Machine-learning estimates, not calculations

At the surrogate r²SCAN+rVV10 level, BiO$_2$(100) (C2/c) on top of InF$_3$(01$\bar{1}$2) (R$\bar{3}$c) shows a work of separation of 0.4 J/m2.
At the surrogate r²SCAN+rVV10 level, ErAs(100) (Fm$\bar{3}$m) on top of Ti$_5$Si$_4$(001) (P4$_1$2$_1$2) shows a work of separation of 1.9 J/m2.
According to surrogate r²SCAN+rVV10, hexagonal Sr(0001) grown on rhombohedral RbLaS₂(10-11) (remark: this method failed a lab check: work of separation) has a work of separation of 0.5 J/m2.
At the surrogate r²SCAN+rVV10 level, NbSi$_2$(0001) (P6$_2$22) on top of YCo$_5$(0001) (P6/mmm) shows a work of separation of 5.3 J/m2.
At the surrogate r²SCAN+rVV10 level, Nb$_3$Ge(100) (Pm$\bar{3}$n) on top of Ba$_4$Sb$_2$O(001) (I4/mmm) (remark: this method failed a lab check: work of separation) shows a work of separation of 1.9 J/m2.
According to surrogate r²SCAN+rVV10, Co$_2$FeAl(100) (Fm$\bar{3}$m) on top of Sb$_2$Se$_3$(100) (Pnma) (remark: this method failed a lab check: work of separation) has a work of separation of 2.5 J/m2.
According to surrogate r²SCAN+rVV10, Ce(111) on B-ended Mo2B(001) (CuAl2 structure) (remark: this method has passed no lab check, and failed one on pairs that react) has a work of separation of 3.4 J/m2.
According to surrogate r²SCAN+rVV10, Sn(100) (I4$_1$/amd) on top of LaAsTe(001) (Pnma) (remark: this method failed a lab check: work of separation) has a work of separation of 0.8 J/m2.
According to surrogate r²SCAN+rVV10, TaGe$_2$(10$\bar{1}$0) (P6$_2$22) on top of InGaP$_2$(112) (P$\bar{4}$m2) [zincblende (110)] (remark: this method failed a lab check: work of separation) has a work of separation of 1.6 J/m2.
At the surrogate r²SCAN+rVV10 level, PdTe(10$\bar{1}$0) (P6$_3$/mmc) on top of ZnGeAs$_2$(101) (I$\bar{4}$2d) (remark: this method failed a lab check: work of separation) shows a work of separation of 0.5 J/m2.
At the surrogate r²SCAN+rVV10 level, P-3m1 Ta2C(0001) on Fm-3m Al(100) shows a work of separation of 4.3 J/m2.
According to surrogate r²SCAN+rVV10, Sc(0001) on TaN-ended Ta2N(10−11) (ε-Fe2N structure) (remark: this method has passed no lab check, and failed one on pairs that react) has a work of separation of 3.5 J/m2.